- Ag₂HgSiTe₄(010) surface (space group Pmn2₁): ML-r2SCAN surface energy 0.13 J/m2